Formula	Space group	System	Method	Remark	Result
RuSi2O6	P-31m	-	ML-r²SCAN+rVV10	without LO-TO splitting	highest zone-center phonon frequency 841 cm-1
Na6Ca6InBP8	P63mc	Mg atom occupying an In lattice site (Mg(In))	an ML model of the study of a defect (r²SCAN, against HSE06's band edges)	further charges may be stable	defect's formation energy in mid-gap, under the growth that favours it 0.2 eV
Sr2PdC6H3	P-3c1	-	ML-r²SCAN+rVV10	-	formation energy -0.3 eV/atom
a-Al0.7Sc0.3O0.91N0.39/GaN gate stack	-	-	ML-r²SCAN with hybrid band edges	a learned potential made the glass; this method failed a lab check	electron barrier 1.8 eV
Bi2Sc4O9	P21212	-	ML-r2SCAN meta-GGA	without LO-TO splitting	highest zone-center phonon frequency 732 cm-1
Immm CsS(011) on P42/mnm SnO2(101), fit 3	-	-	ML-r²SCAN+rVV10 with HSE06 band edges	-	valence offset (film less substrate) 2.7 eV
amorphous Ti44Si37B19	-	-	ML-r2SCAN meta-GGA	a learned potential made the glass	density 4.2 g/cm³
Tl in Ru at 500 K	-	-	ML-r2SCAN meta-GGA	-	free energy of segregation to grain boundaries -1.0 eV
film of hexagonal WSe2(0001) on tetragonal HfGeO4(001)	-	-	ML-r²SCAN+rVV10	this method failed a lab check	work of separation 0.4 J/m²
Sr2ZnBiP	P21/m	Li atom occupying a Zn lattice site (Li(Zn))	ML-r²SCAN+rVV10 with HSE06 band edges	further charges may be stable	transition level above valence band (0/-1) 0.0 eV
Rb7P3	P63/mmc	-	ML-HSE06 hybrid DFT	-	predicted band gap 0.1 eV
orthorhombic ScAlN2(010) [wurtzite (10-10)] on cubic SrMnO3(100)	-	-	ML-r²SCAN+rVV10 with HSE06 band edges	-	valence offset (film less substrate) 0.5 eV